Predictions of a model fitted to DFT

Calculations on crystalline Ta3HfN4 on top of a-HfO2, interfacial oxygen 2 nm⁻² with ML-r²SCAN (remark: a learned potential made the glass) yield an unrelaxed Wad of 2.3 J/m². With ML-r2SCAN+rVV10 with HSE06 band edges, we obtain for the single-layer WS2/Cd (10-10) interface (remark: this method failed a lab check) an n-type Schottky barrier height of 0.5 eV. With ML-r²SCAN, we obtain for Ta2Co3Ir3 (Pmmm) a shear modulus μ of 145 GPa. With ML-r2SCAN with HSE06's shift, we obtain for a-Si0.74La0.22B0.04O1.055N0.543 (remark: a learned potential made the glass; this method failed a lab check) an estimated Eg (Tauc) of 5.0 eV. With ML-r2SCAN+rVV10 with HSE06 band edges, we obtain for the cubic MgPd (111)/rhombohedral RbLaO2 (0001) interface (remark: this method failed a lab check) an n-type Schottky barrier height of 4.3 eV. With ML-r²SCAN, we obtain for La2Sc4InGe3 (Cccm) a formation energy per atom of -0.8 eV/atom. With ML-r2SCAN, quasi-harmonic to first order, we obtain for ZrTiV (Pmmn) a mean linear thermal expansion coefficient at room temperature from r2SCAN of 8 10⁻⁶/K. Calculations on K4Sc2O5 (P21/c) (at 300 K) with ML-r2SCAN+U yield a monoisotopic lattice thermal conductivity of 1.7 W/mK. Calculations on In0.9375Ga0.0625As/Al0.9375Ga0.0625Sb on GaSb(001) with ML-HSE06 + spin-orbit coupling (remark: this method failed a lab check) yield a band offset VBM(In0.9375Ga0.0625As) − VBM(Al0.9375Ga0.0625Sb) of -0.2 eV. Calculations on a-Ge47Sb29Te24 with ML-r2SCAN+rVV10 (remark: a learned potential made the glass) yield a Young's modulus of 40 GPa. Calculations on amorphous Zr86Y7Si7 oxynitride with 39% N with ML-r2SCAN with HSE06's shift (remark: a learned potential made the glass; this method failed a lab check) yield an estimated Eg (Tauc) of 3.3 eV. With ML-r²SCAN, we obtain for K2CuP(110) (Cmcm) a specific surface energy of 0.4 J/m². Calculations on LaTaO4 (P31m) with ML-r2SCANh yield an electronic dielectric constant of 4.5. Calculations on orthorhombic Ag2SO4 (111) grown on orthorhombic BaSi2O5 (100) with ML-r2SCAN+rVV10 with HSE06 band edges yield a band offset VBM(Ag2SO4) − VBM(BaSi2O5) of 1.7 eV. Calculations on LiAuSe (Fddd) with ML-r²SCAN (remark: without LO-TO splitting) yield a highest-frequency Γ mode without LO–TO splitting of 309 cm-1. With ML-r2SCAN with HSE06 band edges, we obtain for Cl on O's site in Nd2Tb4O9 (P2/m) (remark: further charges may be stable; 4f levels left out) a (1+/0) CTL above the VBM of 4.6 eV. Calculations on amorphous 59.7SiO2–35.6HfO2–4.7Al2O3 (mol%) with ML-r2SCAN+rVV10 (remark: a learned potential made the glass) yield a Young's modulus of 83 GPa. Calculations on C18H10FeN6Ni (Pnnm) with ML-r2SCAN+rVV10 yield an average electron effective mass of 3 mₑ. Calculations on largely disordered Ti3Tl on amorphous Al2O3 with 7 O/nm² between them with ML-r²SCAN (remark: a learned potential made the glass; this method failed a lab check) yield an effective work function of the metal on the dielectric of 3.8 eV. With ML-r2SCAN+rVV10 with HSE06 band edges, we obtain for trigonal Mg3Nb6O11 (0001) grown on tetragonal TlInSe2 (100) a band offset VBM(Mg3Nb6O11) − VBM(TlInSe2) of 0.7 eV. With ML-r²SCAN, we obtain for the (112) surface of Sc2PdRu4Ge3 (P-4m2) a WF of 4.4 eV. With ML-r²SCAN, we obtain for Mn7Ni8Be(110) (Pm-3m) a specific surface energy of 2.2 J/m². Calculations on Sr2AgGa3 (Fmmm) with ML-r²SCAN yield a shear modulus μ of 26 GPa. Calculations on TlO2·8H2O (P2/c) with ML-HSE06 yield an estimated band gap of 3.7 eV. Calculations on La2Pd6Si (Pmma) with ML-r²SCAN yield a bulk elastic modulus of 118 GPa. With ML-HSE06, we obtain for a tellurium-on-zinc antisite defect in CaZnTeSe (R3m) (remark: further charges may be stable) a (0/1−) CTL above the VBM of 1.5 eV. With ML-r2SCAN+rVV10 with HSE06 band edges, we obtain for monolayer WSSe (S side down) on NiAl(110) (remark: this method failed a lab check) an n-type Schottky barrier height of 0.6 eV. Calculations on Ni migration by the interstitial mechanism in Ca3Ni8Au (R-3m) (path: the easiest) with ML-r2SCAN on a learned potential's paths yield an Em of 0.5 eV. With ML-r²SCAN, we obtain for MnV11N6H2 (Pm) a bulk elastic modulus of 242 GPa. Calculations on amorphous Al63Si37 oxynitride with 43% N with ML-r²SCAN (remark: a learned potential made the glass) yield a static k value of 9. With ML-r²SCAN, we obtain for Ni3Cu on top of a-HfO2 (remark: a learned potential made the glass; this method failed a lab check) an effective work function of the metal on the dielectric of 4.2 eV. With ML-r2SCANh, we obtain for CuTa3O8 (Pmma) (remark: without LO-TO splitting) a highest-frequency Γ mode without LO–TO splitting of 928 cm-1.